Estimates for ideal, clean interfaces

film of rhombohedral PdCoO2(0001) on orthorhombic TiGe2(111) by surrogate r2SCAN+rVV10 -> work of separation 4.02 J/m2
film of orthorhombic Mo2C(010) on cubic CsCl(110) by surrogate r2SCAN+rVV10 (remark: this method failed a lab check: work of separation) -> work of separation 0.75 J/m2
P63/mmc NiAs(10-10) on P2/c ScNbO4(110) by surrogate r2SCAN+rVV10 (remark: this method failed a lab check: work of separation) -> work of separation 0.61 J/m2
film of hexagonal ScB2(0001) on TiSi2(001) [Fddd] by surrogate r2SCAN+rVV10 -> work of separation 4.55 J/m2
film of cubic Ac(111) on monoclinic CuAl(001) by surrogate r2SCAN+rVV10 -> work of separation 2.65 J/m2
Fd-3m NdPt2(110) on P63/mmc Ti2AlN(0001) by surrogate r2SCAN+rVV10 -> work of separation 4.26 J/m2
film of cubic Co2MnSi(111) on hexagonal Ti2InN(0001) by surrogate r2SCAN+rVV10 -> work of separation 4.72 J/m2
film of hexagonal Mg(10-10) on monoclinic SrAl4O7(110) by surrogate r2SCAN+rVV10 (remark: this method failed a lab check: work of separation) -> work of separation 1.32 J/m2
film of trigonal Tm2O2S(0001) on cubic CdTe(110) by surrogate r2SCAN+rVV10 -> work of separation 0.34 J/m2
film of cubic LaRu2(111) on monoclinic InTaO4(010) by surrogate r2SCAN+rVV10 (remark: this method failed a lab check: work of separation) -> work of separation 2.24 J/m2
film of cubic Cu3Au(100) on cubic Pd(110) by surrogate r2SCAN+rVV10 -> work of separation 4 J/m2
film of orthorhombic PtGe(011) on hexagonal Ti3SiC2(0001) by surrogate r2SCAN+rVV10 -> work of separation 3.77 J/m2
film of cubic AcH2(110) on tetragonal InGaP2(112) [zincblende (110)] by surrogate r2SCAN+rVV10 (remark: this method failed a lab check: work of separation) -> work of separation 1.62 J/m2
Fd-3m ScNi2(110) on Fm-3m Ag(110) by surrogate r2SCAN+rVV10 -> work of separation 3.22 J/m2
film of tetragonal Cs2HgO2(101) on cubic Mg2Si(111) by surrogate r2SCAN+rVV10 -> work of separation 0.9 J/m2
film of cubic LaMg3(111) on cubic Na2Te(111) by surrogate r2SCAN+rVV10 (remark: this method failed a lab check: work of separation) -> work of separation 0.85 J/m2
P63/mmc PtSn(10-10) on P4/mcc NbTe4(100) by surrogate r2SCAN+rVV10 -> work of separation 0.73 J/m2
film of orthorhombic PtSi(100) on cubic LaMg2(111) by surrogate r2SCAN+rVV10 -> work of separation 3.16 J/m2
film of cubic TaIr3(111) on cubic CaS(100) by surrogate r2SCAN+rVV10 (remark: this method failed a lab check: work of separation) -> work of separation 1.3 J/m2
Pm-3m Ca3PN(100) on F-43m BP(110) by surrogate r2SCAN+rVV10 -> work of separation 1.62 J/m2
Pnma Ru2Si(001) on I41/amd YSi2(001) by surrogate r2SCAN+rVV10 -> work of separation 4.04 J/m2
film of orthorhombic YAlO3(001) on hexagonal AlN(11-20) by surrogate r2SCAN+rVV10 -> work of separation 2.43 J/m2
P3121 GeO2(10-11) on I-42d CuInTe2(110) by surrogate r2SCAN+rVV10 -> work of separation 0.74 J/m2
Cmcm AgCuS(010) on Fd-3m ZnAl2O4(100) by surrogate r2SCAN+rVV10 -> work of separation 1.11 J/m2